Machine-learning estimates, not calculations

## 3C-SiC, Be incorporated on the Si sublattice next to a Fe interstitial defect
ML-predicted HSE06 results
remark: shallow levels aren't counted
acceptor level (0/1−) below E_c: 0.5 eV

## hexagonal BN, Ge incorporated on the B sublattice next to K incorporated on the B sublattice
surrogate HSE06 results
E_bind (positive means attraction) for Ge(B)¹⁺ + K(B)⁰ ⇌ (Ge(B)-K(B))¹⁺: 1.16 eV

## TiO2 (I41/amd), H migration by the interstitial mechanism, anatase, charge -1
ML-HSE06 results
migration barrier: 0.8 eV

## β-Si₃N₄, Ge incorporated on the Si sublattice next to Lu incorporated on the Si sublattice
ML-HSE06 results
remark: shallow levels aren't counted
transition level (1−/3−) above E_v: 5.01 eV

## zircon (ZrSiO₄), F incorporated on the O sublattice next to Na incorporated on the Zr sublattice
ML-predicted HSE06 results
remark: shallow levels aren't counted
transition level (0/2−) above E_v: 1.4 eV

## α-Al2O3 (R-3c), Cl on O's site next to interstitial Be
ML-estimated HSE06 results
E_bind (positive means attraction) for Cl(O)¹⁺ + Beᵢ⁰ ⇌ (Cl(O)-Beᵢ)¹⁺: 0.38 eV

## diamond (C), substitutional Te impurity next to a Cu interstitial defect
ML-HSE06 results
E_bind (positive means attraction) for neutral defects: 1.8 eV

## monoclinic ZrO₂ (P2₁/c, monoclinic), Se incorporated on the O sublattice next to Sr incorporated on the Zr sublattice
surrogate HSE06 results
remark: shallow levels aren't counted
transition level (2+/0) below E_c: 3.7 eV

## rutile SnO₂, Be–vacancy pair moving on the Sn sublattice, -6 charge state
ML-estimated r²SCAN results
migration barrier: 1.84 eV

## zinc-blende InP (F-43m), Li on In's site next to Li on In's site
ML-estimated HSE06 results
E_bind (positive means attraction) for Li(In)⁰ + Li(In)⁰ ⇌ (Li(In)-Li(In))⁰: 1 eV

## fluorite CaF₂, F interstitial next to a K interstitial defect
surrogate HSE06 results
remark: shallow levels aren't counted
donor level (1+/0) above E_v: 1.41 eV

## rhombohedral AlLaO₃, As incorporated on the O sublattice next to Fe incorporated on the Al sublattice
surrogate HSE06 results
remark: shallow levels aren't counted
transition level (8+/7+) above E_v: 0.09 eV